Surrogate-model predictions

Crystal; Space group; Case; Theory; Remark; Result
α-Al2O3; -; Li on Al's site next to Y on Al's site; surrogate HSE06; shallow levels aren't counted; -1/-2 level relative to the VBM 1.76 eV
cubic Sc2O3; -; barium atom occupying a scandium site next to interstitial cobalt; ML-predicted HSE06; shallow levels aren't counted; transition level above valence band (+3/+2) 0.45 eV
CaF2; Fm-3m; zinc replacing a calcium atom next to a hydrogen interstitial; ML-predicted HSE06; shallow levels aren't counted; -1/-3 charge-state transition energy above the VBM 8.96 eV
rutile SnO2; -; complex of substitutional Cd on the Sn sublattice and a Cu_Sn substitution; ML-predicted HSE06; shallow levels aren't counted; E(+1/0) − E_VBM 0.44 eV
wurtzite BeO; -; selenium replacing an oxygen atom beside hafnium replacing a beryllium atom; estimated HSE06; shallow levels aren't counted; transition level above valence band (+4/+3) 0.13 eV
2H-WSe2; P63/mmc; Nb_W-Zn_W pair; ML-predicted HSE06; shallow levels aren't counted; transition level above valence band (-2/-3) 1.22 eV
wurtzite AlN; -; complex of manganese replacing an aluminum atom and substitutional yttrium on the aluminum sublattice; ML-HSE06; shallow levels aren't counted; 0/-1 charge-state transition energy above the VBM 2.44 eV
4H-SiC; -; F_i-N_i complex; ML-predicted HSE06; shallow levels aren't counted; ε(0/-1) above the valence band maximum 2.01 eV
rutile GeO2; P42/mnm; 1NN complex of the Mn_i defect with Ga at a site normally held by Ge; surrogate HSE06; shallow levels aren't counted; ε(+1/0) − E_V 2.92 eV
wurtzite GaN; P63mc; potassium interstitial beside a beryllium atom at an interstitial site; ML-estimated HSE06; shallow levels aren't counted; +3/+1 thermodynamic level (from VBM) 2.89 eV
MgO; Fm-3m; Be-on-Mg substitution and a single Hf atom replacing Mg on neighbouring sites; estimated HSE06; shallow levels aren't counted; 0/-1 level relative to the VBM 6.26 eV
C; Fd-3m; Ba on C's site next to Ge on C's site; ML-predicted HSE06; shallow levels aren't counted; ε(+1/0) referenced to the valence band edge 1.12 eV
monoclinic ZrO2; -; Ta_Zr substitutional defect and the As_Zr substitutional defect side by side; ML-estimated HSE06; shallow levels aren't counted; location of ε(-2/-3) above the valence band edge 5.06 eV
bulk 2H-WS2; -; complex of a hafnium atom occupying a tungsten site and rhenium at a tungsten site; surrogate HSE06; shallow levels aren't counted; ε(0/-1) referenced to the valence band edge 0.13 eV
HfZrO4; Pc; W on Hf's site next to a vacancy of Zr, an ordered alloy; ML-predicted HSE06; shallow levels aren't counted; position of the -4/-5 level above the VBM 5.27 eV
β-Si3N4; -; Ca on the Si site next to P at a Si site; ML-HSE06; shallow levels aren't counted; position of the -1/-3 level above the VBM 4.95 eV